Every entry in this file is a machine-learned estimate of what the listed functional would return, not a calculated or measured result. Some random noise has been added.

In the case of the Lu (hcp)/Si(111) heterointerface hosting the Ag_i defect (remark: an idealized interface), the segregation energy (minimum dopant energy over interface sites minus its energy within the semiconductor) from ML-estimated r2SCAN is about -2.6 eV.
Turning to interstitial Pd as a nearest neighbour of a vacant Ga site in GaSb (remark: all defects neutral), the ML-estimated HSE06 pairwise binding energy amounts to about 1.7 eV.
Method: ML-estimated HSE06; property: vacancy-dopant cluster binding energy (amount by which the neutral cluster lies below all its isolated neutral parts); structure: a complex of one vacancy and one N and two Zn on adjoining lattice sites in Ge (Fd-3m); value: about 3.5 eV.
In ML-estimated r2SCAN, the bulk-to-interface segregation energy associated with Ga substituting for Si located at the Si(111)/Cu (fcc) boundary (remark: an idealized interface) is -0.65 eV.
Within the ML-estimated r2SCAN approximation, the dopant segregation energy for P at a site normally held by Si at the boundary between Si(001) and a film of alpha-FeSi2 (tetragonal) (remark: an idealized interface) takes the value -0.6 eV.
As for a film of Ba(110) on TiC(110) (rock salt structure) with 14.2 atoms/nm² of F at the interface (remark: this method has passed no lab check, and failed one on pairs that react), the relaxed separation work (lower of the values for leaving the impurity on the film or on the substrate) with ML-estimated r2SCAN+rVV10 comes out at 1.47 J/m².
The entry for Zr at an interstitial site at the boundary between Ge(001) and a film of ZrGa2 (relaxed from COD 1522709) (remark: an idealized interface) records the ML-estimated r2SCAN bulk-to-interface segregation energy as -4.30 eV.
Question: For an overlayer of La(111) on B-ended aluminium diboride-type ZrB2(0001) with S at 12.8 atoms per nm² at the buried interface (remark: not checked against measurements), what is the separation energy per unit area (after relaxation, impurity kept on the side that minimizes the energy) in ML-estimated r2SCAN? Answer: about 0.77 J/m².
When the PdCu3/SiGe(110) heterointerface hosting the Co_i defect (remark: an idealized interface) is treated with ML-estimated r2SCAN, the solute segregation energy (energy with the dopant at its preferred interface site less that with it in the semiconductor) is -1.5 eV.
The short answer is that the ML-estimated r2SCAN segregation energy (final minus initial energy as the dopant leaves the semiconductor interior for the best interface site) for Zn substituting for Si at the boundary between SiGe3(001) and a film of amorphous SiO2 (remark: an idealized interface; a learned potential made the glass) is about -0.26 eV.
